Ga2In2Te3Se3 (010) surface (C2/m) | ML-r2SCAN | ionization energy: 5.61 eV
In3LiAs2Te2 (001) surface (P-4m2) | ML-r²SCAN+rVV10 | ionization energy: 4.49 eV
Cs2CdTiO4 (Cm), (001) surface | ML-r2SCAN | ionization energy: 3.96 eV
MgLa4O8 (10-1) surface (P-1) | ML-r2SCAN | ionization energy: 4.66 eV
Cs3AsTeSbS2 (101) surface (Pnma) | ML-r2SCAN | ionization energy: 3.54 eV
MgGa2O4 (R-3), (0001) surface | ML-r2SCAN | ionization energy: 6.19 eV
Ru2NaK3O8 (001) surface (C2/c) | ML-r²SCAN+rVV10 | ionization energy: 3.96 eV
Si3SnO8 (Immm), (010) surface | ML-r²SCAN+rVV10 | ionization energy: 7.94 eV
K3B6O10Cl (11-20) surface (R3m) | ML-r²SCAN+rVV10 | ionization energy: 5.66 eV
SnCs2Te4 (010) surface (P-1) | ML-r²SCAN+rVV10 | ionization energy: 4.14 eV
Mo4MnCoPtB7N7Se2S6Cl6 (0001) surface (P-3) | ML-r²SCAN+rVV10 | ionization energy: 5.79 eV
Ti3Er4O12 (02-1) surface (P-1) | ML-r2SCAN (remark: 4f levels left out) | ionization energy: 6.46 eV